Values estimated by a neural network for real and hypothetical materials (not first-principles results).

Crystal & Symmetry & Case & Theory & Remark & Transition level above valence band (+1/0) [eV] \\
\hline
Na3BAs2 & C2/c & Ag on Na's site & ML-DD-RSH-CAM & further charges may be stable & 0.31 \\